{"compound": "Sr2MnTeSe2", "space_group": "Pnma", "system": "at 300 K", "method": "ML-r²SCAN+rVV10", "isotopically pure lattice thermal conductivity [W/(m K)]": 1.63}
{"compound": "ZrS2 monolayer on a Rh(111) electrode", "method": "ML-r²SCAN+rVV10 with HSE06 band edges", "remark": "this method failed a lab check", "electron barrier [eV]": 0.64}
{"compound": "Ca3GeTe4", "space_group": "R-3m, no. 166", "method": "ML-r2SCAN", "formation energy [eV per atom]": -1.41}
{"compound": "Ti3HfFeMg3N8", "space_group": "R-3m, no. 166", "method": "ML-r2SCAN", "formation energy [eV per atom]": -1.43}
{"compound": "BaGa2Se4", "space_group": "P4/nbm", "method": "ML-r²SCAN+rVV10", "hole mass [m_e]": 1.00}
{"compound": "film of BaMg2P2(10-11) (P-3m1) on Si(100) (Fd-3m)", "method": "ML-r²SCAN+rVV10 with HSE06 band edges", "valence offset (film less substrate) [eV]": -0.72}
{"compound": "GaSc2Bi3O9", "space_group": "P1, no. 1", "method": "ML-r²SCAN+U", "remark": "without LO-TO splitting", "highest zone-center phonon [cm⁻¹]": 683}
{"compound": "TiAl(101) on InTaO4(−111) (wolframite structure)", "method": "ML-r²SCAN+rVV10 with HSE06 band edges", "electron barrier [eV]": 1.32}
{"compound": "Ac2SnSe4", "space_group": "P2/m, no. 10", "method": "ML-r2SCAN", "bulk modulus [GPa]": 41.6}
{"compound": "Zr3ScN4", "space_group": "Pm-3m, no. 221", "method": "ML-r2SCAN", "formation energy [eV per atom]": -2.03}
{"compound": "PdPt7Si2", "space_group": "I4/mmm", "system": "(103) surface", "method": "ML-r2SCAN", "work function [eV]": 5.18}
{"compound": "BiSb3S6", "space_group": "Pmc21, no. 26", "method": "ML-r2SCAN", "electronic permittivity by r2SCAN": 11.4}
{"compound": "Mg2NaRb3Br8", "space_group": "P-3m1, no. 164", "method": "ML-r²SCAN+rVV10", "electron effective mass [electron masses]": 0.38}
{"compound": "Zr in Rh at 450 K", "method": "ML-r2SCAN", "free energy of segregation to grain boundaries [eV]": -0.59}
{"compound": "WNiBiNaO6", "space_group": "Pc, no. 7", "method": "ML-r2SCAN", "bulk modulus [GPa]": 127}
{"compound": "MoSnGaO6", "space_group": "P42nm, no. 102", "method": "ML-r²SCAN+U and HSE06", "static dielectric constant": 25.6}
{"compound": "AuBaPO4", "space_group": "P21/c, no. 14", "method": "ML-HSE06", "predicted band gap [eV]": 3.20}
{"compound": "(120)-oriented MoGd2O6 surface", "space_group": "P212121, no. 19", "method": "an ML model of the study of adsorption in HSE06 (starting from r²SCAN's structures)", "adsorption energy of O by HSE06 [eV]": 2.50}
{"compound": "Mn2OS", "space_group": "P3m1, no. 156", "method": "ML-GW (G0W0@r²SCAN)", "predicted band gap [eV]": 2.31}
{"compound": "zirconium-molybdenum-silicon metallic glass (71 at.% Zr, 21 at.% Mo and 8 at.% Si)", "method": "ML-r2SCAN", "remark": "a learned potential made the glass", "density [g/cm³]": 6.96}
{"compound": "ScNi27Ge3Bi6", "space_group": "P-1", "method": "ML-r2SCAN", "plasma frequency [eV]": 2.26}
{"compound": "La2TeI2 homobilayer", "method": "ML-r²SCAN+rVV10", "remark": "this method failed a lab check", "work of separation [J/m²]": 0.206}
{"compound": "Ca2CrAsO6", "space_group": "P21/c", "system": "at 300 K", "method": "ML-r²SCAN+U", "isotopically pure lattice thermal conductivity [W/(m K)]": 8.5}
{"compound": "AgFe2", "space_group": "Immm, no. 71", "method": "ML-r2SCAN", "bulk modulus [GPa]": 135}
{"compound": "Zn2PdBa", "space_group": "Cmcm, no. 63", "method": "ML-r2SCAN", "plasma frequency [eV]": 4.13}
{"compound": "Ga2US3", "space_group": "P21/m", "method": "an ML model of a calculation of effective masses (r²SCAN on HSE06's structure, without spin-orbit coupling)", "mean hole mass [mₑ]": 1.19}
{"compound": "amorphous Si82Mg18 oxide", "method": "an ML model of a learned potential", "density [g/cm³]": 2.28}
{"compound": "(103)-oriented Th2Y3N surface", "space_group": "Immm, no. 71", "method": "ML-PBEsol", "surface energy [J/m²]": 1.07}
{"compound": "V2MnYO7", "space_group": "R3, no. 146", "method": "ML-HSE06, on the structure from r²SCAN+U", "electronic permittivity": 5.43}
{"compound": "ZnO", "space_group": "Fm-3m", "system": "Zn migration by the vacancy mechanism, charge: 2, path: the easiest", "method": "ML-HSE06 on a learned potential's paths", "migration barrier [eV]": 0.83}
{"compound": "BaEr2Si3O10", "space_group": "P21/m", "method": "ML-r2SCAN", "electron effective mass [electron masses]": 0.48}
{"compound": "TiPt8 contact to 3C-SiC(001)", "method": "ML-r2SCAN", "interface energy [J/m²]": 0.35}